ML estimates.

Calculations on the (10-11) surface plane of Hf1 Mn6 Sn6 (P6/mmm) with ML-DFT-r2SCAN yield a work function of 4.39 eV.
Calculations on the (201) surface of HfZrS3 (C2/m) with ML-DFT (LDA) yield a surface energy of 0.79 J/m2.
Calculations on Cs4 K2 O1 Se2 Te9 U3 (Pmna) with ML-DFT-HSE06 yield a predicted band gap of 0.91 eV.
Calculations on the (120) surface plane of Cd1 N2 Si1 (Pna2_1) with ML-DFT-r2SCAN yield an ionization potential of 5.02 eV.